We used a machine-learned model to estimate what the named method would give for every value below; these are not calculations or measurements. Some random noise has been added.

Question: For the Se_Si substitutional defect at the Si(100) face beneath a layer of Cr₃Si (remark: an idealized interface), what is the segregation energy per dopant atom in ML-estimated r²SCAN? Answer: -2.1 eV.
ML-estimated r²SCAN predicts the segregation energy (dopant energy at the best interface site minus that inside the semiconductor) for a single aluminum atom replacing Si in the interfacial region of Ca/Si(111) (remark: an idealized interface) to be about -1.15 eV.
When the La–As complex (La_Si–As_Si) in 4H-carborundum is treated with ML-estimated HSE, the binding energy (positive if they attract) (between neutral defects) is 2.7 eV.
For reference, the ML-estimated HSE trap binding energy (last interstitial only, all species neutral, positive if trapped) for interstitial nickel attached to the vacancy-dopant cluster Bi2V in diamond-cubic Ge (Fd-3m) is 2.0 eV.
Q: What is the ML-estimated HSE binding energy Eb (neutral defects, positive = bound) for Ba on Ge's site next to Mo on Ge's site in diamond-cubic Ge (Fd-3m)? A: 1.9 eV.
With the ML-estimated r²SCAN functional, the segregation energy per dopant atom for the ScNiGa₂/Si(100) interface with an extra boron atom between lattice sites (remark: an idealized interface) works out to -4.1 eV.
Entry for an Au–Cl defect pair (Au_Si–Cl_i) in Si: ML-estimated HSE pairing energy (neutral pair from neutral constituents, energy released on pairing) = 0.84 eV.
With the ML-estimated HSE functional, the binding energy E$_b$ for neutral defects (energy cost of separating the pair) for the Li–Au complex ($\mathrm{Li_{i}}$–$\mathrm{Au_{Hf}}$) in m-hafnium dioxide works out to 5.0 eV.
The overall binding energy for a vacancy whose nearest neighbours include two S and one Ga in α-Ge (remark: all defects neutral), according to ML-estimated HSE, is about 5.3 eV.
In this work, the interfacial segregation energy for an interface between amorphous Zr₀.₇La₀.₃O₁.₈₅ and Si(100) containing a single hydrogen interstitial (remark: an idealized interface; a learned potential made the glass) at the ML-estimated r²SCAN level is about -0.84 eV.
Our ML-estimated HSE estimate of the binding energy (positive if they attract) (between neutral defects) for a carbon substitutional on gallium paired with scandium at an interstitial site in zinc blende GaAs is 1.6 eV.
The ML-estimated HSE prediction for the incremental binding energy (separate cluster and interstitial minus the combined complex, all neutral) of an interstitial chlorine atom added to a monovacancy with four S substituted in its first shell in α-Ge is about 2.0 eV.
The ML-estimated HSE value of the pair binding strength (energy by which the neutral pair lies below its separate neutral constituents) for a pair of adjacent defects in monolayer WSe₂ comprising the beryllium-on-W substitution and an added scandium atom on top of the layer is 4.44 eV.
For the complex binding energy (sum of the two neutral formation energies minus that of the neutral pair) for one boron atom adsorbed on the sheet and a single sulfur atom replacing Se side by side in monolayer WSe₂, the ML-estimated HSE value is 0.7 eV.
Estimated interfacial dopant segregation energy for an interstitial chromium atom at the boundary between SiGe(100) and a film of GdSi (remark: an idealized interface) (ML-estimated r²SCAN): -3.56 eV.
For the interface segregation energy for the Fe_i defect at the Si(100) face beneath a layer of amorphous Ga₂O₃ (remark: an idealized interface; a learned potential made the glass), the ML-estimated r²SCAN value is -0.2 eV.
With the ML-estimated r²SCAN functional, the relaxed film-substrate work of separation for a layer of Au(001) on a substrate of Al-terminated Nb₂AlC(0001) with 6.0 atoms/nm² of nitrogen sandwiched between them (remark: not checked against measurements) works out to 1.84 J m-2.
Our ML-estimated HSE estimate of the binding energy E<sub>b</sub> (isolated defects minus complex) for neutral pair from neutral constituents for the Na<sub>Ge</sub>–Be<sub>Si</sub> center in zinc-blende Si<sub>0.5</sub>Ge<sub>0.5</sub> (atomically ordered alloy) is 2.0 eV.
